Values estimated by a neural network for known or invented materials (not simulated directly):

[ML-r2SCAN+U] monoclinic yttrium copper chromium oxide (Y2CuCrO6) (space group P2_1/c, No. 14), temp. 300 K: heat capacity weighted anharmonic linewidth percent of frequency = 2.01
[ML-r2SCAN] RbH2NbO4 (space group Fdd2), at 300 K: heat capacity weighted anharmonic linewidth percent of frequency = 7.72
[ML-r2SCAN] tetragonal Na2ZnSiSe4 (space group I-4, No. 82), temp. 300 K: heat capacity weighted anharmonic linewidth percent of frequency = 4.83
[ML-r2SCAN] hexagonal potassium oxide (K2O2) (space group P-62m, No. 189), temp. 300 K: heat capacity weighted anharmonic linewidth percent of frequency = 4.94
[ML-r2SCAN+rVV10] trigonal Sb2Te3 (space group P-3m1, No. 164), temp. 300 K: heat capacity weighted anharmonic linewidth percent of frequency = 3.08
[ML-r2SCAN+rVV10] Sr2GaAlSe5 (space group Cmc21), at 300 K: heat capacity weighted anharmonic linewidth percent of frequency = 3.29
[ML-r2SCAN+U] CoCr(PO4)2 (space group P-1), at 300 K: heat capacity weighted anharmonic linewidth percent of frequency = 1.42
[ML-r2SCAN] CaAl2O6 (space group P-31m), at 300 K: heat capacity weighted anharmonic linewidth percent of frequency = 1.24
[ML-r2SCAN+U] rhombohedral KBa2SiRhO6 (space group R3m, No. 160), temp. 300 K: heat capacity weighted anharmonic linewidth percent of frequency = 3.95
[ML-r2SCAN+U] orthorhombic Mn2(TeO3)F2 (space group Pnma, No. 62), temp. 300 K: heat capacity weighted anharmonic linewidth percent of frequency = 3.06
[ML-r2SCAN] ScZr2F11 (space group Ibam), at 300 K: heat capacity weighted anharmonic linewidth percent of frequency = 5.92
[ML-r2SCAN+rVV10] triclinic MgGaAlTeSe3 (space group P1, No. 1), temp. 300 K: heat capacity weighted anharmonic linewidth percent of frequency = 0.82